Approximate values from a learned model:

Ag₂MgTeS₄ in Imma by ML-r2SCAN+rVV10 -> absorptive part of the interband relative permittivity at 1 eV 6.4
Mg₃Ni₂In in P4/mmm by ML-r²SCAN (remark: probably metallic, and in good metals electrons carry most of the heat) -> minimum lattice thermal conductivity κ_min 0.84 W/(m·K)
Al₃Ge₂Ir₄Pt₄W₃ in R3̄m by ML-r²SCAN -> total DOS at the Fermi energy 0.309 per eV per atom
PbPoS₃ in P2₁2₁2₁ by ML-r2SCAN+rVV10 -> estimated direct gap E_g,dir with spin-orbit coupling included 0.90 eV
Ni(SCO)₂ in C2/m by ML-HSE -> refractive index 1.96
BaZr₂Zn₃Ni in P4/mmm by ML-r²SCAN -> plasmonic quality factor −ε_1/ε_2 at 633 nm 0.03
Gd₂AlO₃N in I4mm by ML-r²SCAN -> polaron binding energy for holes 153 meV
Ba₂ZnTcO₆ in Fm3̄m by ML-r²SCAN -> absorption cross section per unit volume of a small sphere in water from 400 to 700 nm 4.04 μm²/μm³